# ML estimates (not calculations)

When WC-type zirconium monotelluride (101̄0) deposited on rhombohedral CaSnF₆(011̄2) is calculated with ML-r²SCAN+rVV10 with HSE06 band edges (remark: this method failed a lab check), the Schottky barrier height for electrons is 1.47 eV.

We ran ML-r²SCAN+rVV10 with HSE06 band edges on rhombohedral PdCoO₂(0001) deposited on cubic calcium sulfide (100) (remark: this method failed a lab check) and found that its Schottky barrier height for electrons is 0.67 eV.

When orthorhombic nickel monosilicide (011) deposited on orthorhombic zinc monoantimonide (001) is calculated with ML-r²SCAN+rVV10 with HSE06 band edges (remark: this method failed a lab check), the Schottky barrier height for electrons is 0.51 eV.

We ran ML-r²SCAN+rVV10 with HSE06 band edges on I4/mmm In(001) on P21/m PbTi3O7(001) (remark: this method failed a lab check) and found that its Schottky barrier height for electrons is 0.63 eV.

When Cmcm LaRh(010) on Pnma La2TiO5(010) is calculated with ML-r²SCAN+rVV10 with HSE06 band edges (remark: this method failed a lab check), the Schottky barrier height for electrons is 0.76 eV.

When tetragonal PdHg(111) deposited on monoclinic hafnium triselenide (001) is calculated with ML-r²SCAN+rVV10 with HSE06 band edges (remark: this method failed a lab check), the Schottky barrier height for electrons is 0.21 eV.

We ran ML-r²SCAN+rVV10 with HSE06 band edges on I4/mmm TiAl3(112) on Pbcm CaNb2O4(011) (remark: this method failed a lab check) and found that its Schottky barrier height for electrons is 1.63 eV.

We ran ML-r²SCAN+rVV10 with HSE06 band edges on cubic V₃Sn(100) deposited on orthorhombic ruthenium diantimonide (010) (remark: this method failed a lab check) and found that its Schottky barrier height for electrons is -0.09 eV.

We ran ML-r²SCAN+rVV10 with HSE06 band edges on P6/mmm TaB2(0001) on Pm-3m KHgF3(100) (remark: this method failed a lab check) and found that its Schottky barrier height for electrons is -0.12 eV.

When Fm-3m Ag(111) on I-42d CuInSe2(110) is calculated with ML-r²SCAN+rVV10 with HSE06 band edges (remark: this method failed a lab check), the Schottky barrier height for electrons is 0.00 eV.

We ran ML-r²SCAN+rVV10 with HSE06 band edges on Pu2C3-type yttrium sesquicarbide (110) deposited on rhombohedral LaCuO₂(011̄2) (remark: this method failed a lab check) and found that its Schottky barrier height for electrons is 0.90 eV.

We ran ML-r²SCAN+rVV10 with HSE06 band edges on cubic Mo₃Ga(100) deposited on cubic indium antimonide (110) (remark: this method failed a lab check) and found that its Schottky barrier height for electrons is -0.15 eV.

When NaCl-type thorium monoselenide (100) deposited on hexagonal cadmium sulfide (112̄0) is calculated with ML-r²SCAN+rVV10 with HSE06 band edges (remark: this method failed a lab check), the Schottky barrier height for electrons is -0.08 eV.

When fluorite-type nickel disilicide (110) deposited on cubic Sc₄C₃(110) is calculated with ML-r²SCAN+rVV10 with HSE06 band edges (remark: this method failed a lab check), the Schottky barrier height for electrons is 0.78 eV.

When Fm-3m NiSi2(111) on P3121 AlPO4(10-10) is calculated with ML-r²SCAN+rVV10 with HSE06 band edges (remark: this method failed a lab check), the Schottky barrier height for electrons is 1.10 eV.

We ran ML-r²SCAN+rVV10 with HSE06 band edges on Fm-3m Pt(111) on Ibam SiSe2(100) (remark: this method failed a lab check) and found that its Schottky barrier height for electrons is 1.02 eV.

We ran ML-r²SCAN+rVV10 with HSE06 band edges on hexagonal technetium(101̄1) deposited on α-B₆O(011̄2) (remark: this method failed a lab check) and found that its Schottky barrier height for electrons is 1.10 eV.

When I4/mcm V5Si3(101) on P-3m1 BaMg2As2(0001), fit 2 is calculated with ML-r²SCAN+rVV10 with HSE06 band edges (remark: this method failed a lab check), the Schottky barrier height for electrons is 0.28 eV.

We ran ML-r²SCAN+rVV10 with HSE06 band edges on rutile iridium oxide (110) deposited on cubic titanium cobalt antimonide (110) (remark: this method failed a lab check) and found that its Schottky barrier height for electrons is 0.79 eV.

We ran ML-r²SCAN+rVV10 with HSE06 band edges on hexagonal tungsten carbide (112̄0) deposited on hexagonal aluminum nitride (101̄0) (remark: this method failed a lab check) and found that its Schottky barrier height for electrons is 2.57 eV.

We ran ML-r²SCAN+rVV10 with HSE06 band edges on tetragonal molybdenum disilicide (001) deposited on triclinic Te₃SeO₈(001) (remark: this method failed a lab check) and found that its Schottky barrier height for electrons is 1.20 eV.

We ran ML-r²SCAN+rVV10 with HSE06 band edges on hexagonal scandium diboride (0001) deposited on cubic SrN₂O₆(111) (remark: this method failed a lab check) and found that its Schottky barrier height for electrons is 0.96 eV.

When orthorhombic hafnium monosilicide (001) deposited on tetragonal thallium tetrafluoroaluminate (001) is calculated with ML-r²SCAN+rVV10 with HSE06 band edges (remark: this method failed a lab check), the Schottky barrier height for electrons is 1.29 eV.

We ran ML-r²SCAN+rVV10 with HSE06 band edges on trigonal Ti₆O(0001) deposited on cubic lanthanum nitride (100) (remark: this method failed a lab check) and found that its Schottky barrier height for electrons is -0.56 eV.